A fitted model's guesses for possibly hypothetical materials:

Calculations on ZrSrP<sub>2</sub> (space group R-3m) with ML-r2SCAN+rVV10 yield a bulk modulus B<sub>0</sub> of 83 GPa. Calculations on Mo<sub>8</sub>Yb<sub>3</sub>La<sub>21</sub>As<sub>40</sub> (space group P6<sub>3</sub>/mcm) with ML-r2SCAN+rVV10 yield a bulk modulus B<sub>0</sub> of 84 GPa. Calculations on CuY<sub>4</sub>Ca<sub>8</sub>Ba<sub>2</sub>Si<sub>9</sub> (space group Pnnm) with ML-r2SCAN yield a bulk modulus B<sub>0</sub> of 48.5 GPa. With ML-r2SCAN, we obtain for ordered ZnAs<sub>0.5</sub>P<sub>0.5</sub> (space group Pca2<sub>1</sub>) a bulk modulus B<sub>0</sub> of 76 GPa.